A fitted model's guesses.

With ML-r²SCAN, we obtain for In$_2$Pt$_3$Sc in Cmmm, #65 a resistivity ρ at 300 K of 16.5 μΩ·cm. With ML-r²SCAN, we obtain for the (1 0 0) facet of GeNaS$_3$Zn$_3$ in Pban, #50 a surface energy of 0.41 J/m². Calculations on CuS$_2$(110) (Pa-3)/Zn$_3$P$_2$(100) (P4$_2$/nmc) with ML-r2SCAN+rVV10 with HSE06 band edges (remark: this method failed a lab check) yield an n-type SBH of 0.98 eV. Calculations on the La$_{0.5}$Bi$_{0.5}$LuO$_3$/KTaO$_3$ interface on a (001) LaScO$_3$ substrate with an ML model of a dielectric-dependent hybrid + spin-orbit coupling (remark: this method failed a lab check) yield a hole barrier from La$_{0.5}$Bi$_{0.5}$LuO$_3$ into KTaO$_3$ of 0.95 eV. Calculations on Bi$_6$MgO$_{20}$V$_4$ in P-1, #2 with ML-r²SCAN yield a m$_e$* of 3.4 m0. Calculations on the Pt$_3$Ga/amorphous Al$_2$O$_3$ interface with ML-r²SCAN (remark: a learned potential made the glass) yield a work per unit area to separate the interface without relaxation of 1.17 J/m². Calculations on F vacancy in Sb3O4F in P21/c with ML-r2SCAN with HSE06 band edges (remark: further charges may be stable) yield a (0/-) acceptor level above the valence band of 2.86 eV. Calculations on V$_3$B$_2$(100) (P4/mbm)/Mg$_3$P$_2$(110) (Ia-3) with ML-r2SCAN+rVV10 with HSE06 band edges (remark: this method failed a lab check) yield an n-type SBH of 0.34 eV. With ML-HSE, we obtain for Cl on S's site in Mg4SnPbS8 in Pc (remark: further charges may be stable) a (0/-) acceptor level above the valence band of 1.79 eV. With ML-HSE, we obtain for the (0 0 1) facet of dicalcium silicate (Ca$_2$SiO$_4$) in Fddd, #70 (from the bulk band edges) an ionization potential of 7.61 eV. Calculations on the (1 1 0) facet of Nb$_5$Se$_4$ in I4/m, #87 with ML-RPBE yield a DFT-RPBE adsorption energy E$_{ads}$ of O of -0.43 eV. Calculations on Co3Rh on amorphous HfO2 with 7 O/nm² between them with ML-r²SCAN (remark: a learned potential made the glass; this method failed a lab check) yield an effective work function of 5.42 eV. With ML-r2SCANh, we obtain for B$_{24}$O$_{48}$Sc$_7$Ta in P1, #1 an enthalpy of formation of -2.88 eV/atom. With ML-HSE, we obtain for YGe3N5 in P-6m2 an estimated energy gap of 2.11 eV. Calculations on YNiAu in R-3 with ML-r²SCAN yield a B$_0$ of 108 GPa. With ML-r2SCAN with hybrid band edges, we obtain for a film of amorphous Zr$_{0.7}$Hf$_{0.3}$O$_{1.22}$N$_{0.52}$ on Si (remark: a learned potential made the glass; this method failed a lab check) a conduction band offset (Zr$_{0.7}$Hf$_{0.3}$O$_{1.22}$N$_{0.52}$ relative to Si) of 0.67 eV. Calculations on Zr3NP in Immm with ML-r²SCAN yield an ω$_p$ of 3.19 eV. Calculations on orthorhombic barium hydride with ML-r2SCAN+rVV10 yield a m$_e$* of 0.74 m0. Calculations on melt-quenched amorphous CoNbFeB (atomic ratio Co:Nb:Fe:B = 57:12:8:23) with ML-r²SCAN (remark: a learned potential made the glass) yield a formation energy E$_f$ of -0.04 eV/atom. With ML-r2SCAN+U, we obtain for the (0 1 0) facet of Fe$_2$Na$_4$O$_5$ in P2$_1$/c, #14 (from the bulk band edges) an ionization potential of 4.44 eV. Calculations on Hf22MgAl8In13Ga in I4mm with ML-r²SCAN yield an enthalpy of formation of -0.32 eV/atom. With ML-r²SCAN, we obtain for BaCdO$_{12}$P$_4$ in P2$_1$/c, #14 an effective mass of a hole (m*$_h$) of 16.9 m0. Calculations on CrI$_6$Sc in P-31m, #162 with ML-r2SCAN+U+rVV10 yield a m$_e$* of 4.4 m0. With ML-r2SCAN+U and HSE06, we obtain for Co$_7$K$_4$O$_{14}$ in R3, #146 a high-frequency relative permittivity of 4.85.